Estimates for ideal, clean interfaces

I4/mmm In(110) on I4/mmm NbPd3(112) by surrogate r2SCAN+rVV10 → work of separation 2.57 J/m²
P63/mmc Os(0001) on Fm-3m PbSe(100) by surrogate r2SCAN+rVV10 (remark: this method failed a lab check: work of separation) → work of separation 1.78 J/m²